Estimates, from a fitted model

# ML-estimated energy of formation [eV/at.]; ML-estimated Debye temperature [kelvin]; ML-estimated coefficient of thermal conductivity [W/(m K)]; ML-estimated linear thermal expansion coefficient [×10⁻⁶ K⁻¹]; ML-estimated Hill shear modulus [GPa]
Y₃C₄ (No. 128): -0.44 510 5.9 9.4 68
As4Te: -0.03 210 1.3 15.9 23
ZrAg2Cl6: -1.48 150 0.51 24.3 7.1
ordered Ti₀.₂₅Zr₀.₇₅: -0.05 280 17 7.0 36
Nd₂CoO₄ (No. 62): -3.01 390 2.7 12.0 65
Ru₃BiK₇Cl₂₂: -1.46 170 0.65 31.5 7.4
calcium fluoride hydride (CaHF): -2.46 520 5.0 19.5 39
Mo₅Bi₄: 0.13 230 8.0 11.4 45
Ni₃Ta₂LiCS₁₀: -0.74 270 2.0 14.0 26
GeAg2SnS4: -0.35 200 0.37 10.4 15
BrCl₂CoK: -1.46 180 1.0 26.8 9
Ir₄Ti: -0.54 400 47 7.0 200
K₀.₉₅Li₀.₀₅TcO₄: -1.75 240 1.9 46.1 11
Bi2Sn2O7: -1.66 410 2.9 8.1 78
GeLa4Te7: -1.52 210 0.72 15.2 27
Nb₂S₅: -0.98 290 3.0 11.1 29